Surrogate-model predictions (not first-principles results)

ML-r2SCAN+rVV10 with HSE06 band edges run on ZnSiAs₂(110) covered by cubic NbN(100) (remark: this method failed a lab check) finished: electron barrier = 1.28 eV
ML-r2SCAN+rVV10 with HSE06 band edges run on Pm-3m NbRh3(111) on Pmn21 Cu2CdSiS4(010) (remark: this method failed a lab check) finished: electron barrier = 1.07 eV
ML-r2SCAN+rVV10 with HSE06 band edges run on triclinic HfZrO₄(110) [baddeleyite (110)] covered by NbSe₂(0001) (remark: this method failed a lab check) finished: electron barrier = 4.08 eV
ML-r2SCAN+rVV10 with HSE06 band edges run on Ca₃VN₃(010) covered by TiGe₂(111) (remark: this method failed a lab check) finished: electron barrier = 1.03 eV
ML-r2SCAN+rVV10 with HSE06 band edges run on P4/mmm TiAl(110) on I4/mmm PbF4(001) (remark: this method failed a lab check) finished: electron barrier = -0.11 eV
ML-r2SCAN+rVV10 with HSE06 band edges run on LaVO₄(001) covered by TiSi₂(010) (Cmcm) (remark: this method failed a lab check) finished: electron barrier = 0.75 eV
ML-r2SCAN+rVV10 with HSE06 band edges run on CdTe(110) covered by Hf₂S(0001), fit 3 (remark: this method failed a lab check) finished: electron barrier = -0.12 eV
ML-r2SCAN+rVV10 with HSE06 band edges run on Ag₂SO₄(001) covered by YP(100) (remark: this method failed a lab check) finished: electron barrier = 0.89 eV
ML-r2SCAN+rVV10 with HSE06 band edges run on CoAl₂O₄(100) covered by Ni₃Sn₄(001) (remark: this method failed a lab check) finished: electron barrier = 2.90 eV
ML-r2SCAN+rVV10 with HSE06 band edges run on AlGaN₂(100) [wurtzite (11-20)] covered by V₂AlC(0001) (remark: this method failed a lab check) finished: electron barrier = 1.47 eV
ML-r2SCAN+rVV10 with HSE06 band edges run on Al₄SiC₄(101̄0) covered by Cr₃C₂(001) (remark: this method failed a lab check) finished: electron barrier = 0.63 eV
ML-r2SCAN+rVV10 with HSE06 band edges run on Sr₄As₂O(001) covered by Cr₂AlC(0001) (remark: this method failed a lab check) finished: electron barrier = -0.02 eV